Task: estimate the ML-r²SCAN result for non-crystalline La–Na–Y–Al–O (21.7 at.% La, 20.8 at.% Na, 3.9 at.% Y, 1.9 at.% Al and 51.7 at.% O) (remark: a learned potential made the glass).
Answer: static dielectric constant 18

Q: What does ML-r²SCAN give for non-crystalline SiC:H (27 at.% Si, 34 at.% C and 39 at.% H, density 1.958 g/cm³) (remark: a learned potential made the glass)?
A: The static dielectric constant is 6.1.

Q: What does ML-r²SCAN give for non-crystalline Ta–Si–Nb–O (16.4 at.% Ta, 8.3 at.% Si, 5.1 at.% Nb and 70.2 at.% O) (remark: a learned potential made the glass)?
A: The static dielectric constant is 13.

Q: What does ML-r²SCAN give for a-InSnSi (atomic ratio In:Sn:Si = 35:29:36) (remark: a learned potential made the glass)?
A: The static dielectric constant is 25.

Q: What does ML-r²SCAN give for amorphous Al48B31Si21 oxide (remark: a learned potential made the glass)?
A: The static dielectric constant is 5.6.

Q: What does ML-r²SCAN give for amorphous Si50Zr19Al16P15 oxide (remark: a learned potential made the glass)?
A: The static dielectric constant is 6.1.

Q: What does ML-r²SCAN give for non-crystalline Al–Mg–P–O (28.2 at.% Al, 8.5 at.% Mg, 3.6 at.% P and 59.8 at.% O) (remark: a learned potential made the glass)?
A: The static dielectric constant is 8.

Q: What does ML-r²SCAN give for non-crystalline Zn25.7Ga15.3In4.1O54.9 (remark: a learned potential made the glass)?
A: The static dielectric constant is 13.

Q: What does ML-r²SCAN give for non-crystalline Y–Hf–O (21 at.% Y, 15.8 at.% Hf and 63.2 at.% O) (remark: a learned potential made the glass)?
A: The static dielectric constant is 19.

Q: What does ML-r²SCAN give for non-crystalline Zn30.4Ga11.5In4.1O53.9 (remark: a learned potential made the glass)?
A: The static dielectric constant is 13.

Q: What does ML-r²SCAN give for non-crystalline Si–La–Zr–O (22.5 at.% Si, 7.3 at.% La, 4.8 at.% Zr and 65.5 at.% O) (remark: a learned potential made the glass)?
A: The static dielectric constant is 9.

Q: What does ML-r²SCAN give for amorphous Bi62Sr38 oxynitride with 54% N (remark: a learned potential made the glass)?
A: The static dielectric constant is 20.

Q: What does ML-r²SCAN give for non-crystalline LaSiAsTe (atomic ratio La:Si:As:Te = 6:26:32:36) (remark: a learned potential made the glass)?
A: The static dielectric constant is 15.

Task: estimate the ML-r²SCAN result for non-crystalline AsSbTe (atomic ratio As:Sb:Te = 13:25:62) (remark: a learned potential made the glass).
Answer: static dielectric constant 40

Q: What does ML-r²SCAN give for non-crystalline Si–Zr–B–O–N (27.3 at.% Si, 7 at.% Zr, 2.6 at.% B, 44.2 at.% O and 18.9 at.% N) (remark: a learned potential made the glass)?
A: The static dielectric constant is 7.4.

Q: What does ML-r²SCAN give for non-crystalline Si15.3Zr9.3Ti8.7O66.7 (remark: a learned potential made the glass)?
A: The static dielectric constant is 11.

Q: What does ML-r²SCAN give for amorphous Sn46Ge32Nb22 oxide (remark: a learned potential made the glass)?
A: The static dielectric constant is 13.

Q: What does ML-r²SCAN give for non-crystalline Ti–Hf–O–N (35.9 at.% Ti, 4.4 at.% Hf, 17.3 at.% O and 42.3 at.% N) (remark: a learned potential made the glass)?
A: The static dielectric constant is 35.

Q: What does ML-r²SCAN give for non-crystalline GaGeSe (atomic ratio Ga:Ge:Se = 28:28:44) (remark: a learned potential made the glass)?
A: The static dielectric constant is 16.

Task: estimate the ML-r²SCAN result for amorphous Ge42Sb7Se41Te10 (remark: a learned potential made the glass).
Answer: static dielectric constant 23

Task: estimate the ML-r²SCAN result for non-crystalline La–Sr–O (22.6 at.% La, 21.7 at.% Sr and 55.7 at.% O) (remark: a learned potential made the glass).
Answer: static dielectric constant 19

Task: estimate the ML-r²SCAN result for amorphous 95Ta2O5–5La2O3 (mol%) (remark: a learned potential made the glass).
Answer: static dielectric constant 19

Q: What does ML-r²SCAN give for amorphous Si63As23Ge14 oxide (remark: a learned potential made the glass)?
A: The static dielectric constant is 4.7.

Q: What does ML-r²SCAN give for amorphous Sn52In21Zn19Hf8 oxide (remark: a learned potential made the glass)?
A: The static dielectric constant is 15.

Task: estimate the ML-r²SCAN result for non-crystalline In23.2Ga16.8O60 (remark: a learned potential made the glass).
Answer: static dielectric constant 14

Task: estimate the ML-r²SCAN result for non-crystalline Ge–Zr–La–O (23.6 at.% Ge, 7.8 at.% Zr, 2.4 at.% La and 66.3 at.% O) (remark: a learned potential made the glass).
Answer: static dielectric constant 11

Task: estimate the ML-r²SCAN result for amorphous Cu66Ta20Al14 oxide (remark: a learned potential made the glass).
Answer: static dielectric constant 14

Q: What does ML-r²SCAN give for non-crystalline Si28.6Ge3.4Y1.7O66.4 (remark: a learned potential made the glass)?
A: The static dielectric constant is 4.4.

Task: estimate the ML-r²SCAN result for non-crystalline GeTeSe (atomic ratio Ge:Te:Se = 17:39:44) (remark: a learned potential made the glass).
Answer: static dielectric constant 16

Q: What does ML-r²SCAN give for non-crystalline GeTeSe (atomic ratio Ge:Te:Se = 73:15:12) (remark: a learned potential made the glass)?
A: The static dielectric constant is 25.

Task: estimate the ML-r²SCAN result for non-crystalline P–Ca–Si–Ti–O (14.5 at.% P, 8.4 at.% Ca, 8.1 at.% Si, 2.7 at.% Ti and 66.3 at.% O) (remark: a learned potential made the glass).
Answer: static dielectric constant 7.3

Q: What does ML-r²SCAN give for non-crystalline B–Te–O–N (19.5 at.% B, 18.7 at.% Te, 51.9 at.% O and 9.9 at.% N) (remark: a learned potential made the glass)?
A: The static dielectric constant is 12.